Learned estimates of DFT results for known or invented materials (not simulated directly).

Calculations on the (110) surface of KNbO3 (space group P2/c) (from the bulk band edges) with ML-HSE yield an ionisation energy of 6.86 eV.

Calculations on Nb₃Co₃SnGe₂ (space group R3̄) with ML-r²SCAN yield a heat of formation of -0.30 eV atom⁻¹.

With ML-r2SCAN+rVV10 with HSE06 band edges, we obtain for a film of Cmcm InBr(010) on P4̄m2 AlInAs₂(112) [zincblende (110)] a ΔEv (film relative to the substrate) of 0.02 eV.

With ML-r²SCAN, we obtain for Ba3Y2SeO9 (space group Immm) a heat of formation of -2.79 eV atom⁻¹.

Calculations on the PdTe₂/6H-SiC(0001) interface with ML-r²SCAN yield an energy per unit interface area of 1.19 J m-2.

Calculations on Ca₄NF₅ (space group P2/m) with ML-r2SCAN+rVV10 yield an effective mass of holes of 4.0 mₑ.

Calculations on the (0001) surface of Hf4Mg6Ta7CN16 (space group P63/mmc) with ML-r²SCAN yield a work function φ of 3.70 eV.

Calculations on a (210) slab of Bi₂Si₂O₇ (space group Fd3̄m) with ML-r²SCAN yield a surface energy of 0.53 J m-2.

Calculations on MgTlAg₂AuF₆ (space group Cmcm) with ML-r²SCAN yield a heat of formation of -2.04 eV atom⁻¹.

Calculations on a (112̄1) slab of WTc (space group P3̄m1) with ML-r2SCAN+rVV10 yield a work function φ of 4.42 eV.

Calculations on amorphous 43.5Al₂O₃-17.7B₂O₃-30.6GeO₂-8.1TiO₂ (mol%) with ML-r2SCAN+rVV10 (remark: a learned potential made the glass) yield a mass density of 3.24 g/cm³.

Calculations on Rb3CoCl5 (space group P-31m) with ML-HSE yield an estimated electronic band gap of 4.52 eV.